Surrogate-model predictions

At the ML-HSE06 level, Cl on As's site next to S on As's site in zinc-blende GaAs (F-43m) shows a binding energy of the complex (p-type limit, E$_{F}$ = E$_{v}$, positive = bound) of -0.45 eV.
At the surrogate HSE06 level, the K–O complex (KW–OSe) in 2H-tungsten diselenide shows a binding energy of the complex ($\mathrm{K_{W}}^{•}$ + $\mathrm{O_{Se}}^{×}$ ⇌ ($\mathrm{K_{W}}$–$\mathrm{O_{Se}}$)$^{•}$, positive = bound) of 1.35 eV.